HgMo6S8 (R-3)
functional: ML-DFT-HSE06
predicted energy gap: 0.00 eV

GaAsSe2S2 (C2)
functional: ML-DFT-HSE06
predicted energy gap: 2.14 eV

Ba4SbNS (I4mm)
functional: ML-DFT-HSE06
predicted energy gap: 1.05 eV

C14H12CoN4 (C2/c)
functional: ML-DFT-HSE06
predicted energy gap: 3.64 eV

CuMg2LaW4O16 (P2/c)
functional: ML-DFT-HSE06
predicted energy gap: 2.38 eV

K2ZnHfO4 (Pca21)
functional: ML-DFT-HSE06
predicted energy gap: 4.66 eV

Sn2MoO7 (P-1)
functional: ML-G0W0 with spin-orbit coupling
predicted energy gap: 3.49 eV

ErZn2O4 (C2/m)
functional: ML-DFT-HSE06
remark: 4f levels left out
predicted energy gap: 2.93 eV

Sc4BiTe3 (C2/m)
functional: ML-DFT-HSE06
predicted energy gap: 0.00 eV

CaP2 (Pna21)
functional: ML-DFT-HSE06
predicted energy gap: 1.78 eV

KAg2SbTe4 (I222)
functional: ML-DFT-HSE06
predicted energy gap: 0.06 eV

ZnCo2SiO4 (Cm)
functional: ML-DFT-HSE06
predicted energy gap: 1.05 eV

Ba3Ra3Ti4Sn2O18 (P21)
functional: ML-DFT-HSE06
predicted energy gap: 4.19 eV

K12AgIr3F28 (Immm)
functional: ML-DFT-HSE06
predicted energy gap: 1.51 eV

Ag3ScBr6 (P-31c)
functional: ML-DFT-HSE06
predicted energy gap: 3.43 eV

InGa4AgTe3S3 (P-1)
functional: ML-DD-RSH-CAM with spin-orbit coupling
predicted energy gap: 1.81 eV